{"compound": "Ga0.4375In0.5625P/Cd0.5Zn0.5S interface grown on Hg0.0625Zn0.9375S(110)", "method": "ML-HSE06 + SOC", "remark": "this method failed a lab check", "CBO (Zn0.5Cd0.5S − In0.5625Ga0.4375P) [eV]": -0.06}
{"compound": "InP0.5625As0.4375/Ga0.3125Al0.6875Sb interface grown on ZnTe(001)", "method": "ML-HSE06 + SOC", "remark": "this method failed a lab check", "CBO (Al0.6875Ga0.3125Sb − InAs0.4375P0.5625) [eV]": 1.11}